Within ML-r2SCAN+U, F9 K1 Pb1 Y2 (Pnma) is found to have a mean electron mass of 2.28 m_e.

Within ML-r²SCAN, Ca2YSbO6 (R3) is found to have a mean electron mass of 0.53 m_e.

C18H9BiO3 (C2/c) was studied in ML-r2SCAN+rVV10, where its mean electron mass equals 3.9 m_e.

Cs1 Na1 O3 Ti1 (Cmcm) was studied in ML-r²SCAN, where its mean electron mass equals 2.00 m_e.

Cs5SiO4(OH) (C2/m) was studied in ML-r²SCAN, where its mean electron mass equals 0.47 m_e.

Within ML-r2SCAN+U, Mn1 O8 P2 Pb1 (C2/m) is found to have a mean electron mass of 7.0 m_e.

MnAlVSiF10 (Cc) was studied in ML-r2SCAN+U, where its mean electron mass equals 1.23 m_e.

Within ML-r2SCAN+U, Cd1 Mn7 O24 Y8 (P1̄) is found to have a mean electron mass of 1.56 m_e.

Within ML-r2SCAN, without spin-orbit coupling, over all directions, C15H16O2S2 (P-1) is found to have a mean electron mass of 5.6 m_e.

Within ML-r2SCAN+U, Ce2 Co1 K2 O6 (C2/m) is found to have a mean electron mass of 36 m_e.

Tl3Mg2VF9 (P-3m1) was studied in ML-r2SCAN+U, where its mean electron mass equals 0.49 m_e.

Within ML-r²SCAN, C3 Ca2 O9 Rb2 (P1̄) is found to have a mean electron mass of 0.82 m_e.

Cu2 Te4 W1 (I4̄2m) was studied in ML-r²SCAN, where its mean electron mass equals 1.11 m_e.

Ba1 Cr8 Ir8 O48 Sr7 (P3̄1c) was studied in ML-r²SCAN, where its mean electron mass equals 14.9 m_e.

Cl6 Na2 Tc1 (R3̄) was studied in ML-r2SCAN+rVV10, where its mean electron mass equals 6.0 m_e.

As3 Ca2 Cu1 Zn2 (P6₃/mmc) was studied in ML-r²SCAN, where its mean electron mass equals 0.40 m_e.